All results below come from a machine-learned surrogate that estimates what the named method would give; none is a calculation or measurement. Some random noise has been added.

The attachment energy (one extra neutral interstitial joining a neutral cluster, positive if bound) obtained with ML-HSE06 for the defect in diamond-cubic Ge (Fd-3m) made by adding the N interstitial to a vacancy with three As on neighbouring lattice sites is about 1.48 eV.
Turning to an interstitial Ag atom at the buried interface of titanium disilicide-covered germanium (110) (remark: an idealized interface), the ML-r2SCAN interface segregation energy amounts to about -2.3 eV.
Note that the ML-HSE06 binding energy (positive if they attract) (between neutral defects) for the selenium–niobium complex (Se_O–Nb_i) in alpha-quartz SiO2 (No. 154) is 0.63 eV.
For a system consisting of an interstitial Ta atom added to the dopant-decorated vacancy In3V in diamond cubic elemental silicon, the ML-HSE06 interstitial binding energy (relative to the existing neutral cluster and a distant neutral interstitial, positive if bound) is 1.77 eV.
With the ML-r²SCAN+rVV10 functional, the work of separation (relaxed separated slabs minus the joined interface, per unit area, with the impurity on its preferred side) for silver (111)/vanadium disilicide (112̄1) (C40 structure) with 1.9 Al atoms per square nanometre between film and substrate (remark: this method has passed no lab check, and failed one on pairs that react) works out to 1.9 J/m^2.
For Bi on Sr's site next to interstitial N in tetragonal SrTiO3 (I4/mcm), the binding energy Eb (energy cost of separating the pair) for neutral pair from neutral constituents expected from ML-HSE06 is 3.2 eV.
